formula, space group, case, functional, remark, result
BiPS₄, P-1, Bi_S, ML-r2SCAN+rVV10 with HSE06 band edges, further charges may be stable, acceptor ionization energy (-1/0) 1.48 eV
ZrNiSb, F-43m, -, ML-PBEsol + SOC, -, room-temperature resistivity 43.8 micro-ohm cm
PdBiS, P-1, -, ML-r²SCAN, -, predicted energy band gap 0.00 eV
ordered Zn₀.₅Hg₀.₅S, Pna2₁, Hgᵢ, ML-HSE06, further charges may be stable, ε(0/+1) − E_v 1.60 eV
lithium fluoride (100) (Fm-3m)/strontium fluoride (111) (Fm-3m) interface, -, -, ML-r2SCAN+rVV10, this method failed a lab check, ideal work of separation 0.34 J/m2
Ca₂PtAu₂, C2/m, -, ML-r²SCAN, -, shear elastic modulus 24.0 GPa
Ba12Ca3Se5S10, Cc, -, ML-r2SCAN+rVV10, -, shear elastic modulus 25.5 GPa
BaY₂Ti₃O₁₀, Cmcm, -, ML-r²SCAN, -, m_h* 2.64 mₑ
SrMg₇Zn₂Ni₂O₁₂, P-1, -, ML-r²SCAN, -, bulk modulus 160 GPa
VFe₄Mn₃, R-3m, -, ML-r²SCAN, -, shear elastic modulus 71 GPa
double-layer Ta₂Te₃, -, -, ML-r2SCAN+rVV10, this method failed a lab check, W_sep 0.352 J/m2
KNa₂CrO₄, I222, at a temperature of 300 K, ML-r2SCAN+U, -, κ_L (isotopically pure) 1.64 W/mK